Machine-learning estimates, not calculations

Formula & Theory & Remark & Result \\
\hline
Pm-3m YbHg(110) on C2/m Ga4GeO8(20-1) & estimated r2SCAN+rVV10 & this method failed a lab check: work of separation & interface separation energy 1.44 J/m² \\
Fm-3m NdSe(100) on P-6m2 WC(10-10) & estimated r2SCAN+rVV10 & - & interface separation energy 2.79 J/m² \\
tetragonal CuAl2(211) on cubic AlP(110) & estimated r2SCAN+rVV10 & this method failed a lab check: work of separation & interface separation energy 1.34 J/m² \\
cubic ScSe(100) on tetragonal Zn3P2(001) & estimated r2SCAN+rVV10 & this method failed a lab check: work of separation & interface separation energy 0.73 J/m² \\
C15 YNi2(110) on orthorhombic Pt2Ge3(100) & estimated r2SCAN+rVV10 & - & interface separation energy 3.5 J/m² \\
hexagonal TaB2(0001) on B2 YAg(100) & estimated r2SCAN+rVV10 & - & interface separation energy 4.3 J/m² \\
cubic ScB12(110) on A15 Cr3Si(110) & estimated r2SCAN+rVV10 & - & interface separation energy 6.09 J/m² \\
P63/mmc Ru(0001) on I4/mmm KAgO(110) & estimated r2SCAN+rVV10 & this method failed a lab check: work of separation & interface separation energy 0.89 J/m² \\
Pnma NdScO3(101) on I-4 ZnGa2Se4(001) & estimated r2SCAN+rVV10 & - & interface separation energy 1.74 J/m² \\
cubic Mo3Ge(111) on cubic VN(100) & estimated r2SCAN+rVV10 & - & interface separation energy 2.96 J/m² \\
bcc Li(100) on tetragonal Ta3B2(100) & estimated r2SCAN+rVV10 & - & interface separation energy 2.3 J/m² \\
orthorhombic Zr3AlN(010) on tetragonal Sn(101) & estimated r2SCAN+rVV10 & - & interface separation energy 3.2 J/m² \\
tetragonal LaOCl(001) on tetragonal InGaP2(001) [zincblende (100)] & estimated r2SCAN+rVV10 & - & interface separation energy 0.46 J/m² \\
fcc Ag(111) on cubic RhSi(111) & estimated r2SCAN+rVV10 & - & interface separation energy 2.36 J/m² \\
cubic PdCu3(100) on trigonal Sb2Te(0001) & estimated r2SCAN+rVV10 & - & interface separation energy 1.65 J/m² \\
tetragonal FePt(001) on antiperovskite K3OI(100) & estimated r2SCAN+rVV10 & this method failed a lab check: work of separation & interface separation energy 1.36 J/m² \\
CuPd(110) on CaF2(110) (fluorite structure) & estimated r2SCAN+rVV10 & this method failed a lab check: a work of adhesion's change between two substrates & work of interfacial separation per unit area 0.69 J/m² \\
tetragonal PdHg(101) on C15 YNi2(111) & estimated r2SCAN+rVV10 & - & interface separation energy 2.8 J/m² \\
cubic Co2MnGa(100) on L12 NbIr3(111) & estimated r2SCAN+rVV10 & - & interface separation energy 5.41 J/m² \\
I41/amd Mo2N(001) on R-3m Sb2Te3(0001) & estimated r2SCAN+rVV10 & this method failed a lab check: work of separation & interface separation energy 1.64 J/m² \\
TiSi2(111) [Fddd] on orthorhombic BaCl2(100) & estimated r2SCAN+rVV10 & this method failed a lab check: work of separation & interface separation energy 0.33 J/m² \\
D03 LaMg3(100) on cubic ScPt3(100) & estimated r2SCAN+rVV10 & - & interface separation energy 3.65 J/m² \\
tetragonal ZnGeAs2(110) on cubic Mg2Sn(110) & estimated r2SCAN+rVV10 & - & interface separation energy 1.11 J/m² \\
bcc W(110) on Ruddlesden-Popper Ba2ZrS4(001) & estimated r2SCAN+rVV10 & this method failed a lab check: work of separation & interface separation energy 1.58 J/m² \\
CaCu5-type ThIr5(0001) on 4H-CdBr2(0001) & estimated r2SCAN+rVV10 & this method failed a lab check: work of separation & interface separation energy 0.6 J/m² \\
P63/mmc NiAs(10-10) on P63/mcm Ta5N6(0001) & estimated r2SCAN+rVV10 & - & interface separation energy 2.34 J/m² \\
orthorhombic Nb3B4(001) on cubic Ta3Al2C(100) & estimated r2SCAN+rVV10 & - & interface separation energy 5.26 J/m² \\
fcc Ni(100) on tetragonal Sn(101) & estimated r2SCAN+rVV10 & - & interface separation energy 3.18 J/m² \\
chalcopyrite CaGeN2(001) on spinel MgIn2S4(100) & estimated r2SCAN+rVV10 & - & interface separation energy 1.89 J/m² \\
CrB-type TaB(111) on WC-type MoP(10-10) & estimated r2SCAN+rVV10 & - & interface separation energy 3.57 J/m² \\
P2/c ScTaO4(010) on P63mc BeO(10-10) & estimated r2SCAN+rVV10 & - & interface separation energy 0.98 J/m² \\
P3121 Te(10-10) on I4/mmm Ba2ZrO4(110) & estimated r2SCAN+rVV10 & - & interface separation energy 0.44 J/m² \\